SiSn2MoBr4O5 (space group Cmm2, No. 35); ML-r2SCAN+rVV10 and r2SCAN; largest shear thickness coupling k2: 3.0 %